Provenance: each value below was estimated by a machine-learned model emulating the named method, and none was calculated or measured. Some random noise has been added.

In the estimated HSE06 description of the Pd_i defect trapped by a monovacancy with three Te substituted in its first shell in Ge (Fd-3m), the sequential binding energy (energy with which the preformed neutral cluster holds one further neutral interstitial) is 1.72 eV.
For a system consisting of a single Al interstitial immediately neighbouring one Pt atom in an interstitial position in cuprite Cu2O, the estimated HSE06 binding energy (separated minus paired, all defects neutral) is 2.6 eV.
The estimated HSE06 prediction for the pairwise binding energy of the first-neighbour pair formed by one Zn atom in place of a host Ge atom and one Ta atom in an interstitial position in germanium (remark: all defects neutral) is about 1.8 eV.
When substitutional Mo on the Ge site directly beside N substituting for Ge in Ge (Fd-3m) is treated with estimated HSE06, the association energy (energy released on pairing, with all species neutral) is 2.33 eV.
Density functional theory with estimated r2SCAN puts the relaxed work of separation (cost per unit area of detaching the film, with the impurity on the more favourable face) for Au(001) bonded to MnP-type NiGe(011) with H at a dose of 5.6e14 cm^-2 in between (remark: not checked against measurements) at about 1.34 J/m2.
Estimated impurity-modified work of separation for the interface between Ba(110) and Ni2Si(210) (Co2Si structure) containing S at an areal density of 12.9 nm^-2 (remark: not checked against measurements) (estimated r2SCAN): 0.1 J/m².
For V2C(111) (ζ-Fe2N structure) coated with W(110), with H at an areal density of 11.2 nm^-2 at the boundary (remark: not checked against measurements), estimated r2SCAN gives the impurity-modified work of separation as about 2.8 J/m2.
With exchange and correlation described by estimated r2SCAN, the best-site segregation energy (interface minus semiconductor interior) for the LaSe/Si(111) heterointerface hosting Fe at an interstitial site (remark: an idealized interface) is -1.2 eV.
For Ta(110) on MoSi2(001) (molybdenum disilicide structure) with N at an areal density of 12.0 nm^-2 trapped beneath the film (remark: this method has passed no lab check, and failed one on pairs that react), we find the estimated r2SCAN+rVV10 relaxed separation work to be about 1.60 J/m2.
For one Se atom in place of a host Si atom paired with one Sb atom in place of a host Si atom at nearest-neighbour distance in Si, the binding energy (energy released when two neutral defects form a neutral pair) expected from estimated HSE06 is about 1.0 eV.
Entry for the first-neighbour pair formed by the Ni-on-Ge substitution and one Ba atom in place of a host Ge atom in rutile GeO2: estimated HSE06 neutral-state binding energy = about 0.75 eV.
Within the estimated HSE06 approximation, the complex binding energy (sum of the two neutral formation energies minus that of the neutral pair) for a substitutional Al atom in the first coordination shell of Mo on a host lattice site in Ge (Fd-3m) takes the value about -0.2 eV.
The short answer is that the estimated r2SCAN+rVV10 work of adhesion (energy per area to part the interface into relaxed surfaces, leaving the impurity where the energy is lower) for the Pb(111)-on-Nb-ended aluminium diboride-type NbB2(0001) interface carrying 1.1e15 atoms/cm² of Zr (remark: this method has passed no lab check, and failed one on pairs that react) is about 2.5 J/m2.
Our estimated HSE06 estimate of the defect-defect binding energy for Zn on the Ge sublattice as a nearest neighbour of Au at a site normally held by Si in SiGe (F-43m) (remark: all defects neutral) is 0.74 eV.
